# A fitted model's guesses (not simulated directly)

With ML-r²SCAN and r²SCAN+rVV10, we obtain for Cd(C2H6OS)2(SCN)2 in P-1 an electronic permittivity of 2.9.